Rough figures, taken from calculations and perturbed at random

We ran approximate HSE06 on one Ti atom in place of a host Al atom immediately neighbouring one Si atom in place of a host Al atom in corundum (Al2O3) and found that its ε(0/-1) measured down from the conduction band edge is 0.43 eV.

We ran approximate HSE06 on Sr replacing a Hf atom in baddeleyite-type HfO2 (remark: the host may rearrange around Sr_Hf(+1); the host may rearrange around Sr_Hf(0)) and found that its transition level below conduction band (+1/0) is 4.75 eV.